Estimates, from a fitted model

Assume the ML-estimated linear thermal expansion coefficient of Ni0.44Zn0.56O is 11.6 ppm/K.